# Estimates from a network trained on simulations for real and hypothetical materials (not first-principles results)

Within ML-DFT (r2SCAN), Mn2Co2Ni2BiGe (001) [P-4m2, no. 115] is found to have a surface energy σ of 1.2 J/m^2.
Within ML-r2SCAN+rVV10, the (010) surface of La3AlGe3 [Imm2] is found to have a surface energy σ of 0.9 J/m^2.
La8Zr6Al3Ni6S6N19 (111) [P1, no. 1] was studied in ML-DFT (PBEsol), where its surface energy σ equals 1.2 J/m^2.
Within ML-DFT (r2SCAN), Y2Pt7GaP3 (112) [I-4m2, no. 119] is found to have a surface energy σ of 1.3 J/m^2.
Within ML-DFT (r2SCAN), Sc3Bi2Se (010) [Immm, no. 71] is found to have a surface energy σ of 0.4 J/m^2.
Within ML-DFT (r2SCAN), Zr4Ta3Al5 (001) [P21, no. 4] is found to have a surface energy σ of 2.1 J/m^2.
Zr3MnRh2 (100) [Cmmm, no. 65] was studied in ML-DFT (r2SCAN), where its surface energy σ equals 1.7 J/m^2.
Within ML-DFT (r2SCAN), LiY4Zn6Si2C6 (010) [Cm, no. 8] is found to have a surface energy σ of 1.3 J/m^2.
The (401) surface of TiTa7N12 [Cm] was studied in ML-DFT (PBEsol), where its surface energy σ equals 1.4 J/m^2.
Within ML-DFT (r2SCAN), the (001) surface of Ba2In7Ge [P4mm] is found to have a surface energy σ of 0.6 J/m^2.
Within ML-r2SCAN+rVV10, SrFe2 (210) [Fd-3m, no. 227] is found to have a surface energy σ of 0.8 J/m^2.
Within ML-DFT (r2SCAN), the (11-1) surface of CsFr7Au2O [Pm] is found to have a surface energy σ of 0.1 J/m^2.